Rough figures, taken from calculations and perturbed at random

HfZrO4 (Pc), Ga on Hf's site next to N on O's site, an ordered alloy by approximate HSE (remark: Ga_Hf–N_O(+4) has rearranged away from the named sites) => transition level above valence band (+4/+3) 1.43 eV